Estimates from a network trained on simulations for possibly hypothetical materials:

When a-Ga7Ge24Si1Te68 is calculated with ML-r2SCAN+D3 (remark: a learned potential made the glass), the per-atom formation energy is 0.01 eV atom⁻¹.
We ran ML-DFT-r2SCAN on amorphous Y71Ge29 oxynitride with 36% N (remark: a learned potential made the glass) and found that its per-atom formation energy is -2.50 eV atom⁻¹.
We ran ML-DFT-r2SCAN on a-Sr0.68Si0.32OxNy (N/(N+O) = 0.12) (remark: a learned potential made the glass) and found that its per-atom formation energy is -2.88 eV atom⁻¹.
When a-Si0.65Y0.31Al0.04OxNy (N/(N+O) = 0.31) is calculated with ML-DFT-r2SCAN (remark: a learned potential made the glass), the per-atom formation energy is -2.57 eV atom⁻¹.
We ran ML-r2SCAN+D3 on a-Ga22S37Si41 (remark: a learned potential made the glass) and found that its per-atom formation energy is -0.36 eV atom⁻¹.
We ran ML-DFT-r2SCAN on a-Ge0.68Mg0.22Y0.1OxNy (N/(N+O) = 0.35) (remark: a learned potential made the glass) and found that its per-atom formation energy is -1.83 eV atom⁻¹.
We ran ML-r2SCAN+D3 on a-Ge28Sb21Se37Si14 (remark: a learned potential made the glass) and found that its per-atom formation energy is -0.08 eV atom⁻¹.
When a-Si0.66La0.34OxNy (N/(N+O) = 0.39) is calculated with ML-DFT-r2SCAN (remark: a learned potential made the glass), the per-atom formation energy is -2.45 eV atom⁻¹.
When a-Si0.82Ti0.18OxNy (N/(N+O) = 0.08) is calculated with ML-DFT-r2SCAN (remark: a learned potential made the glass), the per-atom formation energy is -2.76 eV atom⁻¹.
We ran ML-r2SCAN+D3 on a-Al17S83 (remark: a learned potential made the glass) and found that its per-atom formation energy is -0.32 eV atom⁻¹.
When amorphous Ge34As30Te28S8 is calculated with ML-r2SCAN+D3 (remark: a learned potential made the glass), the per-atom formation energy is 0.05 eV atom⁻¹.
We ran ML-DFT-r2SCAN on amorphous Sb80Mg20 oxide (remark: a learned potential made the glass) and found that its per-atom formation energy is -2.00 eV atom⁻¹.
We ran ML-DFT-r2SCAN on a-Si0.69Al0.17Ta0.14O1.985 (remark: a learned potential made the glass) and found that its per-atom formation energy is -2.93 eV atom⁻¹.
We ran ML-DFT-r2SCAN on a-Si0.73Mg0.27O1.73 (remark: a learned potential made the glass) and found that its per-atom formation energy is -2.91 eV atom⁻¹.
When amorphous Ge35As3Si62 is calculated with ML-r2SCAN+D3 (remark: a learned potential made the glass), the per-atom formation energy is -0.38 eV atom⁻¹.
We ran ML-DFT-r2SCAN on a-Mg0.46Si0.45Ti0.09O1.54 (remark: a learned potential made the glass) and found that its per-atom formation energy is -2.95 eV atom⁻¹.
We ran ML-DFT-r2SCAN on amorphous Si66La20Al14 oxide (remark: a learned potential made the glass) and found that its per-atom formation energy is -3.12 eV atom⁻¹.
We ran ML-DFT-r2SCAN on a-Si0.43Sr0.29Al0.16Ti0.12O1.63 (remark: a learned potential made the glass) and found that its per-atom formation energy is -3.15 eV atom⁻¹.
We ran ML-r2SCAN+D3 on a-Sb19Se7Te74 (remark: a learned potential made the glass) and found that its per-atom formation energy is 0.04 eV atom⁻¹.
When a-Ge36Se45Te19 is calculated with ML-r2SCAN+D3 (remark: a learned potential made the glass), the per-atom formation energy is -0.10 eV atom⁻¹.
We ran ML-r2SCAN+D3 on a-As40S7Si14Te39 (remark: a learned potential made the glass) and found that its per-atom formation energy is 0.03 eV atom⁻¹.
When a-Sc0.52Si0.33Al0.08Ta0.07O1.735 is calculated with ML-DFT-r2SCAN (remark: a learned potential made the glass), the per-atom formation energy is -3.30 eV atom⁻¹.
When amorphous Sb68Ta20Sr12 oxynitride with 25% N is calculated with ML-DFT-r2SCAN (remark: a learned potential made the glass), the per-atom formation energy is -1.75 eV atom⁻¹.
When amorphous Ge23Sb10Se67 is calculated with ML-r2SCAN+D3 (remark: a learned potential made the glass), the per-atom formation energy is -0.17 eV atom⁻¹.